Surrogate-model predictions

| compound | symmetry | system | method | result |
|---|---|---|---|---|
| diamond cubic Si | Fd-3m | Sb on Si's site next to interstitial Co | ML-estimated hybrid DFT (HSE06) | binding energy Eb (positive = bound) for Sb_Si^• + Co_i^× + e⁻ ⇌ (Sb_Si-Co_i)^× 0.06 eV |
| quartz (silicon(IV) oxide) | P3221 | C–Cd defect pair (C_O–Cd_Si) | ML-predicted hybrid DFT (HSE06) | binding energy Eb (positive = bound) for Fermi energy at the conduction band edge -2.55 eV |
| beta-carborundum | - | Sc–Be defect pair (Sc_C–Be_i) | estimated hybrid DFT (HSE06) | binding energy Eb (positive = bound) for Sc_C^• + Be_i^•• ⇌ (Sc_C-Be_i)^••• 0.4 eV |
| m-hafnium(IV) oxide | - | B–Re defect pair (B_Hf–Re_Hf) | ML-predicted hybrid DFT (HSE06) | binding energy Eb (positive = bound) for B_Hf^× + Re_Hf^••• ⇌ (B_Hf-Re_Hf)^••• 0.71 eV |
| 2H-moly disulfide | - | Na–P defect pair (Na_Mo–P_S) | ML-predicted hybrid DFT (HSE06) | binding energy Eb (positive = bound) for neutral defects 1.22 eV |
| cubic Sc2O3 | Ia-3 | S on O's site next to a vacancy of O | ML-hybrid DFT (HSE06) | binding energy Eb (positive = bound) for neutral defects 0.24 eV |
| beta-trisilicon tetranitride | P63/m | Ga–H defect pair (Ga_Si–H_i) | ML-predicted hybrid DFT (HSE06) | binding energy Eb (positive = bound) for Ga_Si′ + H_i^• ⇌ (Ga_Si-H_i)^× 0.97 eV |
| theta-Al2O3 | C2/m | Ga on Al's site next to interstitial Fe | ML-hybrid DFT (HSE06) | binding energy Eb (positive = bound) for Ga_Al^× + Fe_i^•• ⇌ (Ga_Al-Fe_i)^•• 0.02 eV |
| rhombohedral lanthanum aluminium oxide | R-3c | As–N defect pair (As_La–N_O) | surrogate hybrid DFT (HSE06) | binding energy Eb (positive = bound) for As_La^•• + N_O^• ⇌ (As_La-N_O)^••• 0.9 eV |
| cubic Y2O3 | Ia-3 | Hf on Y's site next to Ti on Y's site | surrogate hybrid DFT (HSE06) | binding energy Eb (positive = bound) for neutral defects 0.62 eV |
| wurtzite gallium mononitride | - | C–F defect pair (C_N–F_i) | estimated hybrid DFT (HSE06) | binding energy Eb (positive = bound) for Fermi energy at the conduction band edge -0.46 eV |
| 2H-aluminium nitride | - | S–Ni defect pair (S_N–Ni_i) | ML-estimated hybrid DFT (HSE06) | binding energy Eb (positive = bound) for neutral defects 0.66 eV |
| magnesium monoxide (MgO) | Fm-3m | Li–C defect pair (Li_Mg–C_i) | surrogate hybrid DFT (HSE06) | binding energy Eb (positive = bound) for Li_Mg′ + C_i^•••• ⇌ (Li_Mg-C_i)^••• 3.05 eV |
| monoclinic zirconium(IV) oxide | P21/c | oxygen divacancy (Va_O–Va_O) | surrogate hybrid DFT (HSE06) | binding energy Eb (positive = bound) for Va_O′ + Va_O′ ⇌ (Va_O-Va_O)′′ 0.21 eV |
| CuAu-type In0.5Ga0.5As | - | Si–Zn defect pair (Si_Ga–Zn_Ga), ordered mixed crystal | ML-estimated hybrid DFT (HSE06) | binding energy Eb (positive = bound) for Si_Ga^• + Zn_Ga′ ⇌ (Si_Ga-Zn_Ga)^× 0.29 eV |
| bixbyite diindium trioxide | Ia-3 | Ba–Zr defect pair (Ba_In–Zr_In) | ML-estimated hybrid DFT (HSE06) | binding energy Eb (positive = bound) for Fermi energy at the conduction band edge 0.54 eV |
| anatase titanium(IV) oxide | I41/amd | Ga–Te defect pair (Ga_Ti–Te_O) | ML-estimated hybrid DFT (HSE06) | binding energy Eb (positive = bound) for Fermi energy at the conduction band edge 0.53 eV |
| indium gallium zinc oxide (InGaZnO4) | P2/m | Na–Sr defect pair (Na_Ga–Sr_In), ordered mixed crystal | ML-hybrid DFT (HSE06) | binding energy Eb (positive = bound) for Na_Ga′ + Sr_In′ ⇌ (Na_Ga-Sr_In)′′ -0.15 eV |
| monoclinic gallium sesquioxide | - | Sn–Na defect pair (Sn_Ga–Na_i) | ML-estimated hybrid DFT (HSE06) | binding energy Eb (positive = bound) for Sn_Ga^• + Na_i^• + 2 e⁻ ⇌ (Sn_Ga-Na_i)^× -0.27 eV |
| ZrSiO4 | I41/amd | Ag on Si's site next to Zn on Si's site | surrogate hybrid DFT (HSE06) | binding energy Eb (positive = bound) for neutral defects 0.8 eV |
| cassiterite (tin(IV) oxide) | - | C–F defect pair (C_O–F_O) | ML-hybrid DFT (HSE06) | binding energy Eb (positive = bound) for C_O^•••• + F_O^• ⇌ (C_O-F_O)^••••• -1.06 eV |
| 2H-tungsten(IV) selenide | - | F–K defect pair (F_Se–K_i) | ML-hybrid DFT (HSE06) | binding energy Eb (positive = bound) for neutral defects 0.8 eV |
| HfZrO4 | Pc | Sc on Hf's site next to interstitial Cr, an ordered alloy | ML-hybrid DFT (HSE06) | binding energy Eb (positive = bound) for Sc_Hf′ + Cr_i′′ ⇌ (Sc_Hf-Cr_i)′′′ -0.08 eV |
| α-beryllium monoxide | - | Ca–vacancy defect pair (Ca_Be–Va_Be) | surrogate hybrid DFT (HSE06) | binding energy Eb (positive = bound) for Ca_Be^× + Va_Be^• ⇌ (Ca_Be-Va_Be)^• 1.74 eV |